# Predictions of a model fitted to DFT for real and hypothetical materials (not simulated directly)

We ran ML-r2SCAN on AlV2ZnPt12 in P4/mmm and found that its spectral width of the hyperbolic regime is 0.00 eV.
We ran ML-r2SCAN on rhombohedral CuSi3Ir4 in R-3m and found that its spectral width of the hyperbolic regime is 0.00 eV.
We ran ML-r2SCAN on monoclinic CaHf3Sn3Pd7 in P2/m and found that its spectral width of the hyperbolic regime is 0.00 eV.
We ran ML-r2SCAN on monoclinic Sr3Mn3Zn11Cd6Pt3 in C2/m and found that its spectral width of the hyperbolic regime is 0.00 eV.